F-43m GaP(110) on P63/mmc SrAgP(0001); ML-r2SCAN+rVV10 with HSE06 band edges; valence band offset E_v(GaP) − E_v(SrAgP) -1.6 eV
CeO2(111) with a trigonal Si3N4(10-10) overlayer; ML-r2SCAN+rVV10 with HSE06 band edges; valence band offset E_v(Si3N4) − E_v(CeO2) 1.7 eV